Output of a DFT surrogate (not calculations)

## AuGe$_{4}$Te$_{5}$ [I4/mmm, #139]
ML-r2SCAN+rVV10 results
predicted band gap E$_{g}$: 0.00 eV

## Sc$_{4}$V$_{5}$Zn$_{3}$Co$_{5}$Cu [P3, #143]
ML-r²SCAN results
bulk modulus B: 125 GPa

## Si-Al-Y-O-N glass (cation ratio Si:Al:Y = 40:33:27, N/(N+O) = 0.36)
ML-r2SCAN+rVV10 results
remark: a learned potential made the glass
ρ: 3.65 g/cm3

## Zn$_{4}$In$_{2}$N [I4$_{1}$/amd, #141], In–Zn antisite pair, charge: 0
ML-r²SCAN results
formation energy of a close antisite pair: 0.60 eV

## Tm$_{2}$GeO$_{5}$ [P2$_{1}$/c, #14]
ML-r²SCAN results
remark: without LO-TO splitting
highest Γ-point phonon frequency: 855 1/cm

## Mo [Im-3m], dilute Sb solute
ML-r²SCAN results
E$_{sol}$ relative to the pure solute element: 0.73 eV

## C$_{12}$H$_{12}$CoN$_{2}$P$_{6}$V$_{2}$ [P$\bar{1}$, #2]
ML-HSE results
predicted band gap E$_{g}$: 1.83 eV

## ML Bi$_{2}$Se$_{3}$ on a Pb(111) electrode
ML-r2SCAN+rVV10 results
unrelaxed W$_{sep}$: 0.45 J m-2

## P63mc ZnO(11-20) on Pnma MoO3(100)
ML-r2SCAN+rVV10 results
remark: this method failed a lab check
ideal work of separation: 0.37 J m-2

## Hf4W3N [R-3m]
ML-r²SCAN results
intrinsic resistivity at 300 K: 37.7 μΩ·cm

## Pd(001) on K-ended KMgF3(001) (cubic perovskite structure)
ML-r2SCAN+rVV10 with HSE06 band edges results
n-type Schottky barrier height: 5.69 eV

## Cs$_{2}$NaNp$_{3}$O$_{12}$ [R$\bar{3}$m, #166]
ML-r²SCAN results
electron effective mass: 17.5 m_e